Predictions of a model fitted to DFT:

Ga₂Ni₄YLa₂ (C2/m) by ML-r2SCAN -> intraband plasma frequency 3.16 eV
Pt₂Pd₁₃Cu₁₄Sr (P2) by ML-r2SCAN -> intraband plasma frequency 3.68 eV
ordered Sr₀.₅Ca₀.₅BeSi (P1) by ML-r²SCAN+rVV10 -> intraband plasma frequency 1.48 eV
Al2Zn3In4Cu10Sn5 (I-43m) by ML-r2SCAN -> intraband plasma frequency 5.19 eV
Ir₃MgCa₃ (Cmcm) by ML-r2SCAN -> intraband plasma frequency 2.88 eV
Be₂YCaGe₂ (P6₃/mmc) by ML-r2SCAN -> intraband plasma frequency 3.45 eV
Y2MgTiCo3Pt (Imm2) by ML-r2SCAN -> intraband plasma frequency 2.39 eV
Pt₃Ni₉Sr (R3̄m) by ML-r2SCAN -> intraband plasma frequency 3.58 eV
Mg2Au8Ge (Immm) by ML-r2SCAN -> intraband plasma frequency 5.79 eV
BaIn2Al (Cmcm) by ML-r2SCAN -> intraband plasma frequency 3.68 eV
CoTcTh (Cmmm) by ML-r2SCAN -> intraband plasma frequency 3.55 eV
MnCr₄Ta₅ (P4/mmm) by ML-r2SCAN -> intraband plasma frequency 5.15 eV
Bi₂Ir₃S₂ (C2/m) by ML-r2SCAN -> intraband plasma frequency 2.66 eV
ordered BaSn₂.₅Ge₁.₅ (P4̄m2) by ML-r2SCAN -> intraband plasma frequency 4.92 eV
Zr4SnC2 (Cmcm) by ML-r2SCAN -> intraband plasma frequency 3.27 eV
AlSc₂C (R3m) by ML-r2SCAN -> intraband plasma frequency 3.51 eV
N₅Rh₄Pt (P4/mmm) by ML-r2SCAN -> intraband plasma frequency 5.01 eV
Ag₄Re₂Sc₆Ge₃B₂ (P3m1) by ML-r2SCAN -> intraband plasma frequency 1.99 eV
ordered Ti₂Si₀.₇₅Ge₂.₂₅S (P6₃/mcm) by ML-r2SCAN -> intraband plasma frequency 2.35 eV
Ag₃Sr₂Te₅ (Ibam) by ML-r2SCAN -> intraband plasma frequency 2.57 eV
Ag₉Mg₃Ca₂ (C222) by ML-r2SCAN -> intraband plasma frequency 5.39 eV
Al₂Au₂AgY (P3̄m1) by ML-r2SCAN -> intraband plasma frequency 5.74 eV
SnGa₃Pt₂Ca₂ (Cm) by ML-r2SCAN -> intraband plasma frequency 4.62 eV
Zr₃SGa₂ (P4/mmm) by ML-r2SCAN -> intraband plasma frequency 4.06 eV